Machine-learning estimates, not calculations

Formula	Symmetry	System	Method	Remark	Result
4H-silicon carbide	P6_3mc, no. 186	pair made of interstitial Co and interstitial vanadium	surrogate HSE06	shallow levels aren't counted	E(+/0) - E_VBM 2.18 eV
wurtzite GaN	P63mc	Mn on Ga's site next to interstitial C	ML-HSE06	shallow levels aren't counted	E(0/-) - E_VBM 2.55 eV
hafnium silicate (HfSiO4)	I4_1/amd, no. 141	B–C defect pair (B_{Si}–C_{Hf})	ML-HSE06	shallow levels aren't counted	E(+/0) - E_VBM 0.93 eV
monoclinic zirconia	P2_1/c, no. 14	Sr–W defect pair (Sr_{Zr}–W_{Zr})	estimated HSE06	shallow levels aren't counted	E(2-/3-) - E_VBM 5.2 eV